Compound, Symmetry, Functional, Result
EuTaVGaO8, P2/c, ML-r2SCAN, max. phonon frequency 915 1/cm
YSc3Hf, "P-1, triclinic", ML-r2SCAN, energy of cohesion 4.43 eV per atom
Sr2Au4Zn5, "Fmmm, orthorhombic", ML-r2SCAN, ε2 at 1.5 eV excluding the intraband (Drude) term 19.3
Ni3Pt2Ba6, P21/m, ML-r2SCAN, SOC-corrected cohesive energy 3.58 eV per atom